Output of a DFT surrogate (not simulated directly):

tetragonal As$_2$MgO$_6$ (space group P4$_2$/mnm) | ML-DFT (r2SCAN) | estimated VBM–CBM gap 1.67 eV
cubic Ba$_4$LiB$_3$N$_6$ (space group Im$\bar{3}$m) | ML-DFT (r2SCAN) | estimated VBM–CBM gap 2.55 eV